Surrogate-model predictions

P21/c TaON(111) on Fm-3m NaCl(100)
functional: ML-r2SCAN+rVV10
work of separation: 0.4 J/m²

rhombohedral RbDyO2(0001) covered by rhombohedral BaSiF6(11-20)
functional: ML-r2SCAN+rVV10
work of separation: 0.3 J/m²

tetragonal Ta2Ni(110) covered by bcc Li(111)
functional: ML-r2SCAN+rVV10
work of separation: 2.6 J/m²

hexagonal Nb2AlC(10-10) covered by hexagonal Ru(0001)
functional: ML-r2SCAN+rVV10
work of separation: 3.1 J/m²

Cu(111) deposited on C-terminated antiperovskite-type Ti3AlC(001)
functional: ML-r2SCAN+rVV10
remark: this method has passed no lab check, and failed one on pairs that react
work of separation: 2.8 J/m²

antifluorite Ir2P(110) covered by orthorhombic V3B4(110)
functional: ML-r2SCAN+rVV10
work of separation: 4.2 J/m²

fcc Ag(100) covered by cubic Yb(111)
functional: ML-r2SCAN+rVV10
work of separation: 2.1 J/m²

Pnma Ca2SiO4(010) on R-3c PrAlO3(01-12)
functional: ML-r2SCAN+rVV10
work of separation: 2.2 J/m²

tetragonal TiAl3(101) covered by cubic V3Si(100)
functional: ML-r2SCAN+rVV10
work of separation: 3.9 J/m²

tetragonal TiAl3(001) covered by orthorhombic RuB2(110)
functional: ML-r2SCAN+rVV10
work of separation: 4.4 J/m²

bcc K(110) covered by orthorhombic IrGe(011)
functional: ML-r2SCAN+rVV10
work of separation: 1.3 J/m²

tetragonal Hf3Te2(001) covered by CsCl-type HoHg(100)
functional: ML-r2SCAN+rVV10
work of separation: 1.7 J/m²

tetragonal InBi(001) covered by hexagonal NbSe2(0001)
functional: ML-r2SCAN+rVV10
work of separation: 0.4 J/m²

trigonal HfS2(0001) covered by hexagonal Tc(0001)
functional: ML-r2SCAN+rVV10
remark: this method failed a lab check: work of separation
work of separation: 1.5 J/m²

monoclinic Cu2SnS3(010) covered by rhombohedral RbNdO2(10-14)
functional: ML-r2SCAN+rVV10
work of separation: 1 J/m²

Pm-3m TlCl(100) on Cc Cu2GeS3(010)
functional: ML-r2SCAN+rVV10
work of separation: 0.4 J/m²